Crystal	Method	Remark	Electron barrier [eV]
monolayer Sb2Te3 on Ni(111)	ML-r²SCAN+rVV10 with HSE06 band edges	this method failed a lab check	-0.26